ML estimates (not calculations).

Calculations on H5N2O6RbS2 (P212121) with ML-r²SCAN+rVV10 shifted to the HSE06 gap yield a refractive index at 589 nm for light polarized along c of 1.56.

With ML-r²SCAN+U shifted to the HSE06 gap, we obtain for Ca3MnO6Zn (R-3c) a refractive index at 589 nm for light polarized along c of 2.15.

With ML-r²SCAN+U shifted to the HSE06 gap, we obtain for Al14CrNiO16 (Pmmm) a refractive index at 589 nm for light polarized along c of 1.91.

With ML-r²SCAN shifted to the HSE06 gap, we obtain for Cd2O6SbY (R3) a refractive index at 589 nm for light polarized along c of 1.99.

Calculations on PbCdBr4 (I41/a) with ML-r²SCAN+rVV10 shifted to the HSE06 gap yield a refractive index at 589 nm for light polarized along c of 2.20.

With ML-r²SCAN+U shifted to the HSE06 gap, we obtain for NdCrO3 (R-3c) a refractive index at 589 nm for light polarized along c of 2.19.

Calculations on PrNaPtCl6 (P312) with ML-r²SCAN shifted to the HSE06 gap yield a refractive index at 589 nm for light polarized along c of 1.87.

With ML-r²SCAN shifted to the HSE06 gap, we obtain for Ca11N10Ti2 (Cm) a refractive index at 589 nm for light polarized along c of 2.47.

Calculations on InO6ScTe (P-31c) with ML-r²SCAN shifted to the HSE06 gap yield a refractive index at 589 nm for light polarized along c of 1.96.

Calculations on F5KORbSb (Pna21) with ML-r²SCAN shifted to the HSE06 gap yield a refractive index at 589 nm for light polarized along c of 1.46.

Calculations on O6Sn2W (Pmna) with ML-r²SCAN shifted to the HSE06 gap yield a refractive index at 589 nm for light polarized along c of 2.49.

With ML-r²SCAN shifted to the HSE06 gap, we obtain for LaO6PdSb (R3) a refractive index at 589 nm for light polarized along c of 2.23.

Calculations on Br6O2SrTe2 (Immm) with ML-r²SCAN+rVV10 shifted to the HSE06 gap yield a refractive index at 589 nm for light polarized along c of 2.50.

Calculations on CeKO6ScTc (R3m) with ML-r²SCAN+U shifted to the HSE06 gap yield a refractive index at 589 nm for light polarized along c of 2.46.

Calculations on Cr5FrGaLiS10 (P2/m) with ML-r²SCAN shifted to the HSE06 gap yield a refractive index at 589 nm for light polarized along c of 2.85.

Calculations on Sr3Am4Fe8NiO20 (Cm) with ML-r²SCAN+U shifted to the HSE06 gap yield a refractive index at 589 nm for light polarized along c of 2.41.

With ML-r²SCAN shifted to the HSE06 gap + spin-orbit coupling, we obtain for Cs3Ge2F7 (C2/m) a refractive index at 589 nm for light polarized along c of 1.62.

With ML-r²SCAN shifted to the HSE06 gap + spin-orbit coupling, we obtain for Ca2SSe (P3m1) a refractive index at 589 nm for light polarized along c of 2.17.

With ML-r²SCAN+rVV10 shifted to the HSE06 gap, we obtain for Ac4ClF4H3I4 (R3m) a refractive index at 589 nm for light polarized along c of 2.00.

With ML-r²SCAN+rVV10 shifted to the HSE06 gap, we obtain for MgMoF8 (P21212) a refractive index at 589 nm for light polarized along c of 1.65.

Calculations on AgCl8MgPdSc (P3) with ML-r²SCAN+rVV10 shifted to the HSE06 gap yield a refractive index at 589 nm for light polarized along c of 2.06.

With ML-r²SCAN+U+rVV10 shifted to the HSE06 gap, we obtain for Br9CoFeZr (I-42m) a refractive index at 589 nm for light polarized along c of 2.23.

Calculations on HN3P2 (Cmc21) with ML-r²SCAN shifted to the HSE06 gap yield a refractive index at 589 nm for light polarized along c of 1.95.

With ML-r²SCAN shifted to the HSE06 gap, we obtain for Ca3Cu3F19SbSr5 (Cm) a refractive index at 589 nm for light polarized along c of 1.69.

With ML-r²SCAN shifted to the HSE06 gap, we obtain for AgCaP (Pnma) a refractive index at 589 nm for light polarized along c of 4.13.

With ML-r²SCAN+rVV10 shifted to the HSE06 gap, we obtain for Cl7Cs2RbSn2 (I4/mmm) a refractive index at 589 nm for light polarized along c of 2.04.

Calculations on Pd2Sn2TaY (Pmn21) with ML-r²SCAN shifted to the HSE06 gap yield a refractive index at 589 nm for light polarized along c of 5.10.

Calculations on Br2I4Rb2Sn (P-1) with ML-r²SCAN+rVV10 shifted to the HSE06 gap yield a refractive index at 589 nm for light polarized along c of 2.23.

Calculations on As2Fe2O8Ra (P3121) with ML-r²SCAN+U shifted to the HSE06 gap yield a refractive index at 589 nm for light polarized along c of 1.79.

Calculations on Ba4BiSbO (Cmcm) with ML-r²SCAN shifted to the HSE06 gap + spin-orbit coupling yield a refractive index at 589 nm for light polarized along c of 3.47.

With ML-r²SCAN shifted to the HSE06 gap, we obtain for Li2PuNb2InO11 (P63) a refractive index at 589 nm for light polarized along c of 2.35.

Calculations on HoO4Sc (Cmmm) with ML-r²SCAN shifted to the HSE06 gap yield a refractive index at 589 nm for light polarized along c of 2.08.